Estimates, from a fitted model

ML-estimated average volume per atom [Å^3]:
KCeSiSe4 | 28.7
NbBr3O | 26.7
La3PrSe6 | 27.4
K2Sr3P4O12 (C2/m, no. 12) | 14.95
LaAu3Si | 20.1
KFeAs2O7 | 14.09
Sn2SiH2O5 | 14.11
Zn2AuRh | 14.39
H4ClC6O2F | 11.52
Na2Mg3Se4O12 | 13.18
H5C9BrClO2 | 12.31
KHSe | 25.5
TaZnTe2 | 24.4
Sn2SbS1.24Se0.76I3 | 33.3
Cd(GdTe2)2 | 34.1
VFeC2N3Cl5 | 20.2